{"formula": "tetragonal FePtCu2", "sg": "#119", "xc": "ML-r2SCAN", "plasma frequency [eV]": 5.86}
{"formula": "ZrSi2-type LuGe2", "xc": "an ML model of the bands' velocities (r²SCAN, with PBEsol's spin-orbit correction)", "plasma energy in r2SCAN [eV]": 5.51}
{"formula": "rhombohedral Ba7InH4PdAu", "sg": "#148", "xc": "ML-r2SCAN", "plasma frequency [eV]": 1.34}
{"formula": "monoclinic Be7Ni5B3Se", "sg": "#12", "xc": "ML-r2SCAN", "plasma frequency [eV]": 3.60}
{"formula": "cubic Y4NbIn", "sg": "#216", "xc": "ML-r2SCAN", "plasma frequency [eV]": 1.10}
{"formula": "ZrPt2In7", "sg": "I4/mmm", "xc": "ML-r2SCAN", "plasma frequency [eV]": 4.67}
{"formula": "hexagonal W2MnFe3", "sg": "#194", "xc": "ML-r2SCAN", "plasma frequency [eV]": 2.22}
{"formula": "orthorhombic CaNiSb", "sg": "#62", "xc": "ML-r2SCAN", "plasma frequency [eV]": 3.39}
{"formula": "LaSc4Rh5", "sg": "P4/mmm", "xc": "ML-r2SCAN", "plasma energy in r2SCAN [eV]": 4.07}
{"formula": "tetragonal Sr2CoAuN", "sg": "#123", "xc": "ML-r²SCAN+rVV10", "plasma frequency [eV]": 3.11}
{"formula": "HfAlInFe4Ir", "sg": "F-43m", "xc": "ML-r2SCAN", "plasma frequency [eV]": 2.95}
{"formula": "Ag7Al3", "sg": "Amm2", "xc": "ML-r²SCAN, from the Fermi surface", "mean plasma frequency [eV]": 6.72}